Surrogate-model predictions

surrogate r²SCAN+rVV10 run on hexagonal La(0001)/Nb21S8(110) finished: work of separation = 2.93 J/m²
surrogate r²SCAN+rVV10 run on Ag3PS4(100)/ZnSnP2(110) finished: work of separation = 0.6 J/m²
surrogate r²SCAN+rVV10 run on Pnma TiSi(110) on Pnnm CaCl2(110) (remark: this method failed a lab check: work of separation) finished: work of separation = 0.51 J/m²
surrogate r²SCAN+rVV10 run on TbHg(110)/TaC(100) finished: work of separation = 2.17 J/m²
surrogate r²SCAN+rVV10 run on TaNi3(100)/CaTi2O4(010) finished: work of separation = 2.56 J/m²
surrogate r²SCAN+rVV10 run on P6/mmm YSi2(10-11) on Cmcm LaRh(010) finished: work of separation = 1.67 J/m²
surrogate r²SCAN+rVV10 run on Sc(0001) in contact with C(110) (diamond structure) (remark: this method failed its lab check) finished: work of separation = 5.26 J/m²
surrogate r²SCAN+rVV10 run on Au(110)/FeAs2(101) (remark: this method failed a lab check: work of separation) finished: work of separation = 1.93 J/m²